Formula	Method	Unrelaxed work of separation [J/m²]
Y(0001)/1L-HfSe₂	ML-r²SCAN+rVV10	2.13